crystal  method  remark  electron barrier [eV]
a-Dy2Zr2O7 gate dielectric on Si  ML-r2SCAN with hybrid band edges  a learned potential made the glass; this method failed a lab check; 4f levels left out  1.48
a-Hf2Y2O7 gate dielectric on GaN  ML-r2SCAN with hybrid band edges  a learned potential made the glass; this method failed a lab check  1.69
amorphous Hf0.9Si0.1O2 on InAlAs2  ML-r2SCAN with hybrid band edges  a learned potential made the glass; this method failed a lab check  1.97
a-Be0.8Sn0.2O1.03N0.11 gate dielectric on GaN  ML-r2SCAN with hybrid band edges  a learned potential made the glass; this method failed a lab check  0.68
a-Sr0.6Ti0.4O1.02N0.25 gate dielectric on GaN  ML-r2SCAN with hybrid band edges  a learned potential made the glass; this method failed a lab check  1.50
a-Hf0.9Sr0.1O1.9 gate dielectric on ML MoTe2  ML-r2SCAN with hybrid band edges  a learned potential made the glass; this method failed a lab check  2.12
a-Ti0.8Nd0.2O1.9 gate dielectric on ML WSe2  ML-r2SCAN with hybrid band edges  a learned potential made the glass; this method failed a lab check; 4f levels left out  0.24
amorphous Al0.8Zn0.2O1.4 on InAs  ML-r2SCAN with hybrid band edges  a learned potential made the glass; this method failed a lab check  2.99
a-Lu0.6Zr0.4O1.24N0.31 gate dielectric on 4H-SiC  ML-r2SCAN with hybrid band edges  a learned potential made the glass; this method failed a lab check  0.01
amorphous Al0.8Sm0.2O1.09N0.27 on Si  ML-r2SCAN with hybrid band edges  a learned potential made the glass; this method failed a lab check; 4f levels left out  1.43
a-Zr0.6Si0.4O2 gate dielectric on SiGe  ML-r2SCAN with hybrid band edges  a learned potential made the glass; this method failed a lab check  2.06
a-Ga0.7Mg0.3O1.16N0.13 gate dielectric on Si3Ge  ML-r2SCAN with hybrid band edges  a learned potential made the glass; this method failed a lab check  0.03
a-Nb0.5Y0.5O1.71N0.19 gate dielectric on InSb  ML-r2SCAN with hybrid band edges  a learned potential made the glass; this method failed a lab check  2.15
a-Zr0.8Si0.2O2 gate dielectric on InGaAs2  ML-r2SCAN with hybrid band edges  a learned potential made the glass; this method failed a lab check  2.66
a-Ca0.5Si0.5O0.91N0.39 gate dielectric on GaN  ML-r2SCAN with hybrid band edges  a learned potential made the glass; this method failed a lab check  2.17
a-Ge0.7Zr0.3O2 gate dielectric on Ga2AsP  ML-r2SCAN with hybrid band edges  a learned potential made the glass; this method failed a lab check  0.91